ML estimates for materials that may not exist (not calculations):

With ML-DFT (r2SCAN), we obtain for Cr3GeN (Cmcm) a shear modulus of 81 GPa.